Surrogate-model predictions for real and hypothetical materials.

When trigonal SnS2(0001) grown on monoclinic PrCuS2(110) is calculated with ML-r2SCAN+rVV10 (remark: this method failed a lab check), the work of separation (WoS) is 0.41 J/m2.
When P63mc AlN(11-20) on Fm-3m ZrO2(110) is calculated with ML-r2SCAN+rVV10 (remark: this method failed a lab check), the work of separation (WoS) is 2.04 J/m2.
When monoclinic ZrSe3(001) grown on tetragonal Cu2ZnGeSe4(103) is calculated with ML-r2SCAN+rVV10 (remark: this method failed a lab check), the work of separation (WoS) is 0.27 J/m2.
We ran ML-r2SCAN+rVV10 on cubic NbO(110) grown on trigonal SnSe2(0001) (remark: this method failed a lab check) and found that its work of separation (WoS) is 2.05 J/m2.
We ran ML-r2SCAN+rVV10 on orthorhombic ZnCl2(010) grown on tetragonal AlInAs2(100) [zincblende (110)], coincidence cell 2 (remark: this method failed a lab check) and found that its work of separation (WoS) is 0.92 J/m2.
We ran ML-r2SCAN+rVV10 on rhombohedral MgCN2(01-12) grown on rhombohedral RbLaO2(10-14), coincidence cell 2 (remark: this method failed a lab check) and found that its work of separation (WoS) is 0.60 J/m2.
We ran ML-r2SCAN+rVV10 on rhombohedral Ba3Nb2O8(0001) grown on cubic PtIn2(110) (remark: this method failed a lab check) and found that its work of separation (WoS) is 0.52 J/m2.
We ran ML-r2SCAN+rVV10 on cubic LaS(100) grown on cubic BaO(100), coincidence cell 2 (remark: this method failed a lab check) and found that its work of separation (WoS) is 0.66 J/m2.
When hexagonal Ru(10-10) grown on rhombohedral Ba3As2O8(0001) is calculated with ML-r2SCAN+rVV10 (remark: this method failed a lab check), the work of separation (WoS) is 0.80 J/m2.
When cubic LaSe(100) grown on cubic InAs(110) is calculated with ML-r2SCAN+rVV10 (remark: this method failed a lab check), the work of separation (WoS) is 1.12 J/m2.
When orthorhombic In4Se3(010) grown on rhombohedral CdCl2(0001) is calculated with ML-r2SCAN+rVV10 (remark: this method failed a lab check), the work of separation (WoS) is 0.15 J/m2.
We ran ML-r2SCAN+rVV10 on tetragonal SrZnF4(001) grown on cubic Te(100) (remark: this method failed a lab check) and found that its work of separation (WoS) is 0.31 J/m2.